Estimates, from a fitted model

Columns: ML-estimated band gap [eV]; ML-estimated fusion temperature [K]; ML-estimated Young's modulus [GPa]; ML-estimated bulk modulus [GPa]
KErPtO$_{4}$ is 2.2 1700 128 108
AgAlS1.45Te0.55 is 2.9 1200 53 61
Ga2SiAg2S6 is 3.1 1100 56 47.8
CaZnSeO is 3.5 1600 81 70
InSnAsS is 0.60 960 51 40.9
Y8In2S15 is 2.3 1700 78 75
Cs2Na0.06Ag0.94BiBr6 is 2.1 830 23.4 23.6
CaYSi$_{4}$N$_{7}$ is 4.8 2200 278 185